Rough figures, taken from calculations and perturbed at random

Formula	Space group	Case	Theory	Binding energy (positive if they attract) (Ba_Hf(-2) + Cu_i(+2) → Ba_Hf–Cu_i(0)) [eV]
monoclinic hafnium dioxide	P2_1/c	copper-barium pair (Cu_i–Ba_Hf)	approximate HSE06 hybrid DFT	0.69